Rough figures, taken from calculations and perturbed at random.

Checked the approximate HSE06+SOC CBM of Si0.53125Ge0.46875 relative to Si for Si/Si0.53125Ge0.46875 (substrate: Si(001)) and got 0.49 eV.
Checked the approximate r2SCAN meta-GGA E(Ge site, 2nd Si0.5Ge0.5 atomic layer) − E(main interface site) for magnesium occupying Ge or Si lattice sites at the interface of Si0.5Ge0.5 on (111)-oriented silicon (incorporated dose: 1.95x10^14 at/cm2) (remark: the alloy is an ordered stand-in) and got about 0.0 eV.
What does approximate r2SCAN meta-GGA give for the E_mig along [0 0 1] of Ta migration by the interstitial mechanism in HfSiO4 (I41/amd, zircon-type, charge +2, unpaired electrons: 1)? about 0.04 eV.
For GaSb/InP0.6875Sb0.3125 (substrate: GaSb(001)), approximate HSE06+SOC gives the VBM of GaSb relative to InP0.6875Sb0.3125 as 0.50 eV.
The energy of vacancy formation for diffusion of the Ga_Ni-V_Ni complex in Ni (Fm-3m, fcc), according to approximate r2SCAN meta-GGA, is 1.45 eV.
System: calcium hopping between interstitial positions in BN (F-43m, zinc-blende, charge state +2) (remark: In r2SCAN a form with the displaced host atom further from the guest, or the host further rearranged, lies up to 0.3 eV below the lowest compact form); functional: approximate r2SCAN meta-GGA; energy barrier for three-dimensional migration: about 2.17 eV.
Property: bulk-to-interface segregation energy ΔE_seg (GaAs bulk reference); system: Mg substituting for Ga or In at the In0.25Ga0.75As/GaAs(001) interface (incorporated dose: 0.78x10^14 at/cm2); approximate r2SCAN meta-GGA value: -0.1 eV.
The table lists the approximate r2SCAN meta-GGA segregation energy normalized by the number of defects for the C-doped Ru (31-40) grain boundary (dopant at interstitial position 2, large- and small-volume Ru sites both vacant) as about -1.5 eV.
For As in place of N at the interface of In0.25Ga0.75N on GaN(0001) (0.71×10¹⁴ per cm²), the shift in band alignment of In0.25Ga0.75N with respect to GaN at the approximate r2SCAN meta-GGA level of theory is -0.03 eV.
Entry for an arsenic monovacancy paired with the hydrogen interstitial in cubic AsB (remark: v_As–H_i(-1) can rearrange into a lower defect; v_As–H_i can rearrange into a lower defect; v_As(0) can rearrange into a lower defect): approximate r2SCAN meta-GGA pair binding energy for V_As^× + H_i′ -> (V_As-H_i)′ (energy released on pairing) = 4.16 eV.
Result for a vertical HfSSe/Mo0.25W0.75Se2 heterostructure of monolayers, approximate r²SCAN+rVV10 with HSE06 band edges level, CBM of HfSSe relative to Mo0.25W0.75Se2: -1.26 eV.
Based on approximate r2SCAN meta-GGA, the transition level (+2/−1) above Ev for a carbon-on-phosphorus substitution paired with a cadmium-on-indium substitution in zinc-blende InP (remark: C_P–Cd_In(+2) can rearrange into a lower defect; the host may rearrange around C_P–Cd_In(+2); C_P–Cd_In can rearrange into a lower defect) is estimated at -0.39 eV.
Density functional theory with approximate r²SCAN+rVV10 puts the W_sep for Al(111) on VB(111) (CrB structure) at about 3.7 J m⁻².
We report the approximate HSE06+SOC E_seg relative to the bulk for Ga for Si in plane 1 (site 1, with 1 Ti and 4 Si as neighbours) at a contact of amorphous Ti0.50Si0.50 on Si, sample 23 as about -1.14 eV.
For a carbon-on-oxygen substitution paired with a magnesium-on-gallium substitution in β-Ga2O3, the approximate PBE0 pair binding energy for C_O^••• + Mg_Ga′ -> (C_O-Mg_Ga)^•• (energy released on pairing) is 0.76 eV.
For ZrNI on MoSe2, the CBM of ZrNI relative to MoSe2 expected from approximate r²SCAN+rVV10 with HSE06 band edges is -0.3 eV.
Question: For a vertical PbI2/BiTeCl heterostructure of monolayers (remark: this method failed a lab check: barrier for holes), what is the VBM of BiTeCl relative to PbI2 in approximate r²SCAN+rVV10 with HSE06 band edges? Answer: -0.2 eV.
